Machine-learning estimates, not calculations

surrogate r2SCAN+rVV10 predicts that MgCl<sub>2</sub> (0001) [P-3m1] covered by Sr<sub>3</sub>GaN<sub>3</sub> (0001) [P6<sub>3</sub>/m] has a work of interfacial separation of 0.29 J m-2.

surrogate r2SCAN+rVV10 gives ScGe (111) [Cmcm] covered by NbPd<sub>3</sub> (101) [I4/mmm] a work of interfacial separation of 2.99 J m-2.

surrogate r2SCAN+rVV10 predicts that TaMoN (001) [P4/nmm] covered by Cr<sub>3</sub>Si (110) [Pm-3n] has a work of interfacial separation of 3.28 J m-2.

surrogate r2SCAN+rVV10 gives Fm-3m Rh2P(100) on P42/mnm CrO2(100) a work of interfacial separation of 2.41 J m-2.

surrogate r2SCAN+rVV10 predicts that Pa-3 PdSb2(111) on I4/mmm Sr4P2O(101) (remark: this method failed a lab check: work of separation) has a work of interfacial separation of 1.49 J m-2.

surrogate r2SCAN+rVV10 predicts that Tl (0001) deposited on LaInO<sub>3</sub> (100) (orthorhombic perovskite structure) (remark: this method failed a lab check: a work of adhesion's change between two substrates) has a work of separation (WoS) of 0.78 J m-2.

surrogate r2SCAN+rVV10 gives Ba<sub>2</sub>PCl (0001) [R-3m] covered by Te<sub>2</sub>O<sub>5</sub> (100) [P2<sub>1</sub>] a work of interfacial separation of 1.17 J m-2.

surrogate r2SCAN+rVV10 predicts that LuIr<sub>2</sub> (111) [Fd-3m] covered by Ti (10-10) [P6<sub>3</sub>/mmc] has a work of interfacial separation of 5.68 J m-2.